These calculated values have been blurred a little, so none is exact

Task: estimate the approximate HSE06 hybrid DFT result for the (Zr_Hf + La_Hf) complex in HfO2 [Pca2_1] (remark: the host may rearrange around La_Hf–Zr_Hf(+1)).
Answer: E(+/0) - E_VBM 0.72 eV

Task: estimate the approximate HSE06 hybrid DFT result for W on Hf's site next to a vacancy of Zr in HfZrO4 [Pc] (an ordered alloy) (remark: a level of W_Hf–v_Zr may be missing).
Answer: E(3-/4-) - E_VBM 4.41 eV